# A fitted model's guesses for real and hypothetical materials

Crystal & Space group & Theory & Bulk modulus K [GPa] \\
\hline
MoPd2Si & Fm-3m & ML-PBEsol & 215 \\
Mg2CuS & R-3m & ML-r2SCAN & 62 \\
Mn4Zn5Ga3 & P3m1 & ML-r2SCAN & 85 \\
CoAlO3 & R3c & ML-r²SCAN+U & 265 \\